Machine-learning estimates, not calculations

estimated r2SCAN+rVV10 gives a Zr₅Te₄ (100) (I4/m)/GaSb (110) (F-43m) stack (remark: this method failed a lab check: work of separation) an interface separation energy of 0.6 J m-2.
estimated r2SCAN+rVV10 gives R-3m LiPb(11-20) on P42/n Nb3Si(100) an interface separation energy of 2.1 J m-2.
estimated r2SCAN+rVV10 predicts that a TaP (101) (I4₁md)/Mo₃B₂ (201) (P4/mbm) stack has an interface separation energy of 4 J m-2.
estimated r2SCAN+rVV10 predicts that an AgScSe₂ (0001) (P-3m1)/CdSe (11-20) (P6₃mc) stack has an interface separation energy of 0.7 J m-2.